Formula & Space group & System & Theory & Surface formation energy [J/m^2] \\
\hline
Y$_4$LaSb$_5$ (110) surface & No. 71 & - & ML-r2SCAN meta-GGA & 0.7 \\
Mn$_2$Sc$_3$Sb$_4$ (1-10) surface & No. 2 & - & ML-r2SCAN meta-GGA & 0.7 \\
PdCo$_2$Mn$_2$ (107) surface & No. 139 & - & ML-r2SCAN meta-GGA & 2.0 \\
Sr2CuSi3 & Fmmm & (012) surface & ML-r2SCAN meta-GGA & 0.9 \\